However they are worded, all statements below give machine-learned estimates of the named method's results, not calculations or measurements. Some random noise has been added.

We report the estimated DFT (r2SCAN) solute segregation energy (energy with the dopant at its preferred interface site less that with it in the semiconductor) for an interstitial Hf atom at the interface of ZrGe2 (C49) on Ge(111) (remark: an idealized interface) as -2.6 eV.
The pairing energy (neutral pair from neutral constituents, > 0 is attractive) obtained with estimated hybrid DFT (HSE06) for a pair made of an interstitial sodium atom and an interstitial nickel atom in zinc-blende Si0.5Ge0.5 (modeled as an ordered alloy) is 1.1 eV.
With the estimated DFT (r2SCAN) functional, the work of separation after relaxation for the interface between NiAl(110) and Mo2C(111) containing H at 0.28 monolayer coverage (remark: not checked against measurements) works out to 1.9 J/m2.
For the attachment energy (one extra neutral interstitial joining a neutral cluster, positive if bound) for a vacancy whose nearest neighbours include three Zn in diamond-cubic Ge (Fd-3m) with an interstitial Au atom attached, the estimated hybrid DFT (HSE06) value is 3.9 eV.
Estimated DFT (r2SCAN) segregation energy (dopant energy at the best interface site minus that inside the semiconductor) for a single Ru interstitial at the boundary between Ge(001) and a film of RhGe (MnP type) (remark: an idealized interface): about -2.81 eV.
At the estimated DFT (r2SCAN) level, the work of separation after relaxation for the Sn(100)/LaGaO3(120) stack with an amount of F equivalent to 1.25 ML between the layers (remark: not checked against measurements) is 0.8 J/m2.
Within estimated hybrid DFT (HSE06), the binding energy (> 0 is attractive) for neutral pair from neutral constituents for the vacancy-Ru pair (V_As–Ru_In) in CuAu-I ordered GaInAs2 (ordered alloy structure) comes to 0.05 eV.
Note that the estimated hybrid DFT (HSE06) pairing energy for neutral pair from neutral constituents (positive if bound) for the C-N pair (C(i)–N(O)) in wurtzite zinc(II) oxide is about 3.37 eV.
Result for the Mn$_{\mathrm{Si}}$-Cd$_{\mathrm{Si}}$ associate in zinc blende SiGe (F$\bar{4}$3m, #216, an ordered alloy), estimated hybrid DFT (HSE06) level, pair binding energy for neutral defects (positive if bound): 0.77 eV.
